Rough figures, taken from calculations and perturbed at random.

For P21/c ZnAs2(010) on Pnnm CaCl2(100), the valence band discontinuity ΔE_v (positive if higher in ZnAs2) at the approximate r²SCAN+rVV10 with HSE06 band edges level of theory is about 3.89 eV.
Within the approximate r²SCAN+rVV10 with HSE06 band edges approximation, the valence band discontinuity ΔE_v (positive if higher in Ag2ZnSnS4) for ZnAl2Te4(100) covered by Ag2ZnSnS4(110) takes the value about 0.5 eV.
The approximate r²SCAN+rVV10 with HSE06 band edges value of the valence band discontinuity ΔE_v (positive if higher in AlInAs2) for Au2O3(110) covered by AlInAs2(112) [zincblende (110)] is about 0.8 eV.
Note that the approximate r²SCAN+rVV10 with HSE06 band edges valence band discontinuity ΔE_v (positive if higher in BaTe3) for Cu2WS4(001) covered by BaTe3(001) is 0.58 eV.
The valence band discontinuity ΔE_v (positive if higher in Na3P) for SrO2(001) covered by Na3P(0001), according to approximate r²SCAN+rVV10 with HSE06 band edges, is about 2.47 eV.
As for CoAsS(010) covered by LaCuO2(01-12), the valence band discontinuity ΔE_v (positive if higher in LaCuO2) with approximate r²SCAN+rVV10 with HSE06 band edges comes out at about -0.88 eV.
Method: approximate r²SCAN+rVV10 with HSE06 band edges; property: valence band discontinuity ΔE_v (positive if higher in Al2O3); structure: C2/m Al2O3(100) on I4/mmm KrF2(112); value: about 2.20 eV.
For BaSiN2(010) covered by Ge2ON2(110), the approximate r²SCAN+rVV10 with HSE06 band edges valence band discontinuity ΔE_v (positive if higher in Ge2ON2) is -3.2 eV.
Applied to TiNiSn(110) covered by ScAlN2(010) [wurtzite (10-10)], approximate r²SCAN+rVV10 with HSE06 band edges gives the valence band discontinuity ΔE_v (positive if higher in ScAlN2) as about -1.65 eV.
With the approximate r²SCAN+rVV10 with HSE06 band edges functional, the valence band discontinuity ΔE_v (positive if higher in GeAsSe) for SrTe(100) covered by GeAsSe(001) works out to -1.19 eV.
Our approximate r²SCAN+rVV10 with HSE06 band edges estimate of the valence band discontinuity ΔE_v (positive if higher in BaSiO3) for TiO2(101) (P42/mnm) covered by BaSiO3(001) is about -1.71 eV.
In approximate r²SCAN+rVV10 with HSE06 band edges, the valence band discontinuity ΔE_v (positive if higher in CuAlO2) associated with RbN3(112) covered by rhombohedral CuAlO2(01-12) is 1.97 eV.
When P-1 HfZrO4(101) [baddeleyite (-101)] on P63mc ZnO(10-10) is treated with approximate r²SCAN+rVV10 with HSE06 band edges, the valence band discontinuity ΔE_v (positive if higher in HfZrO4) is about -0.06 eV.
Within approximate r²SCAN+rVV10 with HSE06 band edges, the valence band discontinuity ΔE_v (positive if higher in SrGd2O4) for V2O5(001) covered by SrGd2O4(100) (remark: 4f levels left out) comes to about 1.96 eV.
